Surrogate-model predictions

Formula & Functional & Remark & Separation work [J m⁻²] \\
\hline
AlB₂ (0001)/MoP (101̄1) interface & surrogate r²SCAN+rVV10 & - & 3.6 \\
HfC (100)/Co₂B (101) interface & surrogate r²SCAN+rVV10 & - & 3.5 \\
Pt (110)/KCl (110) interface & surrogate r²SCAN+rVV10 & this method failed a lab check: work of separation & 0.64 \\
tetragonal BaTiO₃ (110)/AlAs (110) interface & surrogate r²SCAN+rVV10 & - & 1.66 \\
TbZn (111)/fcc Co (111) interface & surrogate r²SCAN+rVV10 & - & 3.34 \\
cubic TaN (100)/B₆P (011̄2) interface & surrogate r²SCAN+rVV10 & this method failed a lab check: work of separation & 2.93 \\
P4/mbm Ta3B2(110) on P63/mmc Sm(0001) & surrogate r²SCAN+rVV10 & - & 3.58 \\
PbTe (100)/La₂SiO₅ (100) interface & surrogate r²SCAN+rVV10 & - & 0.63 \\
ThO₂ (110)/CaI₂ (0001) interface & surrogate r²SCAN+rVV10 & - & 0.35 \\
Fm-3m CrN(100) on Cmc21 Al4CO4(010) & surrogate r²SCAN+rVV10 & - & 1.44 \\
TiB₂ (0001)/LuRh₂ (110) interface & surrogate r²SCAN+rVV10 & - & 5.32 \\
Al (110)/ScTe (101̄0) interface & surrogate r²SCAN+rVV10 & - & 0.5 \\